{"compound": "Li4OCl2", "space_group": "I4/mmm, tetragonal", "system": "oxygen vacancy (VO)", "method": "ML-r2SCAN with HSE06 band edges", "remark": "further charges may be stable", "transition level above valence band (+1/0) [eV]": 3.72}
{"compound": "CsKMo3O10", "space_group": "P-1, triclinic", "system": "iron at an interstitial site (Fe_i)", "method": "ML-HSE", "remark": "further charges may be stable", "transition level above valence band (+1/0) [eV]": 3.81}
{"compound": "SrMg4O5", "space_group": "Cmc21, orthorhombic", "system": "vanadium substituting for magnesium", "method": "ML-HSE", "remark": "further charges may be stable", "transition level above valence band (+1/0) [eV]": 3.97}
{"compound": "NbO(VO4)", "space_group": "P4/n, tetragonal", "system": "vanadium antisite on the niobium site", "method": "ML-HSE", "remark": "further charges may be stable", "transition level above valence band (+1/0) [eV]": 1.01}
{"compound": "DyMg2TaSi2O10", "space_group": "P4/mmm", "system": "Co on Dy's site", "method": "ML-HSE", "remark": "further charges may be stable; 4f levels left out", "transition level above valence band (+1/0) [eV]": 0.19}
{"compound": "PbTiO3", "space_group": "I4/m", "system": "interstitial H", "method": "ML-DD-RSH-CAM", "remark": "further charges may be stable", "transition level above valence band (+1/0) [eV]": 3.33}
{"compound": "Ba2P2Se6", "space_group": "P21/c, monoclinic", "system": "arsenic substituting for selenium (AsSe)", "method": "ML-r2SCAN+rVV10 with HSE06 band edges", "remark": "further charges may be stable", "transition level above valence band (+1/0) [eV]": 0.74}
{"compound": "B2O3", "space_group": "Ia-3", "system": "O vacancy", "method": "ML-DD-RSH-CAM", "remark": "further charges may be stable", "transition level above valence band (+1/0) [eV]": 5.37}
{"compound": "KErTe2", "space_group": "R-3m, rhombohedral", "system": "potassium antisite on the erbium site (KEr)", "method": "ML-r2SCAN with HSE06 band edges", "remark": "further charges may be stable; 4f levels left out", "transition level above valence band (+1/0) [eV]": 0.05}
{"compound": "GaAl2N3", "space_group": "Cm, monoclinic", "system": "silicon substituting for aluminum (SiAl)", "method": "ML-HSE", "remark": "further charges may be stable", "transition level above valence band (+1/0) [eV]": 4.68}
{"compound": "CsBaAs", "space_group": "F-43m", "system": "interstitial Cs", "method": "ML-r2SCAN+rVV10 with HSE06 band edges", "remark": "further charges may be stable", "transition level above valence band (+1/0) [eV]": 1.53}
{"compound": "In3AlAs4", "space_group": "P-43m, cubic", "system": "cobalt substituting for indium (CoIn)", "method": "ML-r2SCAN+rVV10 with HSE06 band edges", "remark": "further charges may be stable", "transition level above valence band (+1/0) [eV]": 0.01}
{"compound": "xenotime HoPO4", "system": "selenium substituting for oxygen (SeO)", "method": "ML-HSE", "remark": "further charges may be stable; 4f levels left out", "transition level above valence band (+1/0) [eV]": 1.54}
{"compound": "Y2(CO3)3", "space_group": "I213, cubic", "system": "lithium at an interstitial site (Li_i)", "method": "ML-HSE", "remark": "further charges may be stable", "transition level above valence band (+1/0) [eV]": 6.14}
{"compound": "Zn4SiSnO8", "space_group": "C2/m, monoclinic", "system": "oxygen vacancy (VO)", "method": "ML-HSE", "remark": "further charges may be stable", "transition level above valence band (+1/0) [eV]": 2.40}
{"compound": "Mg4ZrN4", "space_group": "P-1, triclinic", "system": "niobium substituting for zirconium (NbZr)", "method": "ML-HSE", "remark": "further charges may be stable", "transition level above valence band (+1/0) [eV]": 2.41}
{"compound": "CuTa2O6", "space_group": "C2/c, monoclinic", "system": "oxygen vacancy (VO)", "method": "ML-r2SCAN with HSE06 band edges", "remark": "further charges may be stable", "transition level above valence band (+1/0) [eV]": 2.98}
{"compound": "Zr2SeS3", "space_group": "C2/m, monoclinic", "system": "fluorine substituting for selenium (FSe)", "method": "ML-DD-RSH-CAM", "remark": "further charges may be stable", "transition level above valence band (+1/0) [eV]": 1.48}
{"compound": "Sr4Zn2Si9Se12", "space_group": "P1, triclinic", "system": "zinc antisite on the silicon site (ZnSi)", "method": "ML-HSE", "remark": "further charges may be stable", "transition level above valence band (+1/0) [eV]": 0.20}
{"compound": "Cs6PbS4", "space_group": "P63mc, hexagonal", "system": "sulfur vacancy (VS)", "method": "ML-DD-RSH-CAM", "remark": "further charges may be stable", "transition level above valence band (+1/0) [eV]": 2.31}
{"compound": "cubic perovskite CsMgF3", "system": "fluorine vacancy (VF)", "method": "ML-DD-RSH-CAM", "remark": "further charges may be stable", "transition level above valence band (+1/0) [eV]": 8.55}
{"compound": "Mo2P4O15", "space_group": "P21/c, monoclinic", "system": "sulfur substituting for phosphorus (SP)", "method": "ML-r2SCAN with HSE06 band edges", "remark": "further charges may be stable", "transition level above valence band (+1/0) [eV]": 2.08}
{"compound": "ScCrN3", "space_group": "P21/m, monoclinic", "system": "nitrogen interstitial (N_i)", "method": "ML-r2SCAN with HSE06 band edges", "remark": "further charges may be stable", "transition level above valence band (+1/0) [eV]": 1.22}
{"compound": "In2SnTe2Se4", "space_group": "P312, trigonal", "system": "tellurium antisite on the tin site (TeSn)", "method": "ML-r2SCAN with HSE06 band edges", "remark": "further charges may be stable", "transition level above valence band (+1/0) [eV]": 0.32}
{"compound": "Zn2Ge2AsP3", "space_group": "C2, monoclinic", "system": "copper substituting for zinc (CuZn)", "method": "ML-r2SCAN with HSE06 band edges", "remark": "further charges may be stable", "transition level above valence band (+1/0) [eV]": 0.03}
{"compound": "Al2AsP", "space_group": "R3m, rhombohedral", "system": "phosphorus antisite on the aluminum site (PAl)", "method": "ML-DD-RSH-CAM", "remark": "further charges may be stable", "transition level above valence band (+1/0) [eV]": 1.58}
{"compound": "Cu6TaNbSe8", "space_group": "F-43m, cubic", "system": "tungsten substituting for tantalum (WTa)", "method": "ML-DD-RSH-CAM", "remark": "further charges may be stable", "transition level above valence band (+1/0) [eV]": 1.58}
{"compound": "Ra2CdC6O6N6", "space_group": "R-3, rhombohedral", "system": "nitrogen antisite on the oxygen site (NO)", "method": "ML-r2SCAN with HSE06 band edges", "remark": "further charges may be stable", "transition level above valence band (+1/0) [eV]": 1.16}
{"compound": "ScNiBi", "space_group": "F-43m, cubic", "system": "selenium substituting for bismuth (SeBi)", "method": "ML-r2SCAN with HSE06 band edges", "remark": "further charges may be stable", "transition level above valence band (+1/0) [eV]": 0.22}
{"compound": "HgIn4P4S", "space_group": "R3m, rhombohedral", "system": "palladium substituting for mercury (PdHg)", "method": "ML-HSE", "remark": "further charges may be stable", "transition level above valence band (+1/0) [eV]": 0.14}
{"compound": "Sr6GeO8", "space_group": "Fm-3m", "system": "Co on Ge's site", "method": "ML-HSE", "remark": "further charges may be stable", "transition level above valence band (+1/0) [eV]": 0.36}
{"compound": "PtS2", "space_group": "R-3m", "system": "interstitial Ta", "method": "ML-r2SCAN+rVV10 with HSE06 band edges", "remark": "further charges may be stable", "transition level above valence band (+1/0) [eV]": 1.26}